Neural-network predictions for real and hypothetical materials (not calculations).

## Ca$_{2}$Mg$_{9}$NbB$_{3}$As$_{9}$N$_{3}$ (P1, triclinic), at 300 K
ML-r2SCAN results
lattice thermal conductivity κ$_{L}$ for 100 nm grains: 2.10 W m-1 K-1

## InYTeO$_{6}$ (P-31c, trigonal), at 300 K
ML-r2SCAN results
lattice thermal conductivity κ$_{L}$ for 100 nm grains: 5.1 W m-1 K-1